Surrogate-model predictions

fluorite-type PtIn$_2$(110) on an orthorhombic V$_3$B$_4$(001) substrate was studied in surrogate r²SCAN+rVV10, where its work of separation equals 2.92 J/m².

Within surrogate r²SCAN+rVV10, tetragonal Zr$_2$Ni(101) on an α-CdP$_2$(100) substrate (remark: this method failed a lab check: work of separation) is found to have a work of separation of 2.84 J/m².

I41/amd Mo2N(101) on Fm-3m ThGe(100) was studied in surrogate r²SCAN+rVV10, where its work of separation equals 3.7 J/m².

Within surrogate r²SCAN+rVV10, cubic GeTe(100) on a monoclinic Sb$_2$AsS$_2$(20-1) substrate is found to have a work of separation of 0.4 J/m².

P63/mmc Zr(10-11) on R-3m Bi4Se3(0001) was studied in surrogate r²SCAN+rVV10, where its work of separation equals 3.05 J/m².

hexagonal Re(0001) on a cubic antiperovskite Ca$_3$PN(110) substrate was studied in surrogate r²SCAN+rVV10 (remark: this method failed a lab check: work of separation), where its work of separation equals 1.29 J/m².

tetragonal BaNb$_4$O$_6$(100) on a hexagonal SrP(10-10) substrate was studied in surrogate r²SCAN+rVV10 (remark: this method failed a lab check: work of separation), where its work of separation equals 2.3 J/m².

Within surrogate r²SCAN+rVV10, tetragonal YSi$_2$(103) on a tetragonal MoO$_2$(101) substrate is found to have a work of separation of 1.83 J/m².

Within surrogate r²SCAN+rVV10, cubic PbSe(111) on a cubic CdF$_2$(111) substrate is found to have a work of separation of 0.38 J/m².

Within surrogate r²SCAN+rVV10, K(110) on In2O3(11−20) (corundum structure) (remark: this method failed a lab check: a work of adhesion's change between two substrates) is found to have a work of separation of 1.12 J/m².

Within surrogate r²SCAN+rVV10, P-3m1 Zr5Te6(11-20) on Fm-3m Ca(111) is found to have a work of separation of 1.48 J/m².

Within surrogate r²SCAN+rVV10, the V(110)/HfO$_2$(100) (polar orthorhombic hafnia type) interface (remark: this method failed a lab check: a work of adhesion's change between two substrates) is found to have a work of separation of 2.78 J/m².

Within surrogate r²SCAN+rVV10, C15 MgCu$_2$(100) on a D03 LaMg$_3$(100) substrate is found to have a work of separation of 2.22 J/m².

Within surrogate r²SCAN+rVV10, cubic NiAl(110) on a cubic TmMg(100) substrate is found to have a work of separation of 2.84 J/m².

monoclinic TaS$_3$(10-1) on a tetragonal CoSn$_2$(101) substrate was studied in surrogate r²SCAN+rVV10, where its work of separation equals 0.35 J/m².

Within surrogate r²SCAN+rVV10, cubic ThN(100) on a palmierite-type Sr$_3$V$_2$O$_8$(01-15) substrate (remark: this method failed a lab check: work of separation) is found to have a work of separation of 1.58 J/m².